Estimated by a model fitted to DFT

## 3C-SiC, complex of C at a Si site and a Cl_C substitution
ML-HSE06 results
remark: shallow levels aren't counted
energy of the +3/+2 transition above the valence band top: 0.62 eV